Estimated by a model fitted to DFT

We ran ML-HSE06 on the nearest-neighbour pair of interstitial H and the Zr-on-Si substitution in β-Si3N4 (space group P63/m) (remark: shallow levels aren't counted) and found that its ε(-2/-3) above the valence band maximum is 5.54 eV.

We ran estimated HSE06 on Hf substituting for Ga paired with Y replacing a Ga atom in wurtzite GaN and found that its binding energy with pair and constituents neutral is 0.07 eV.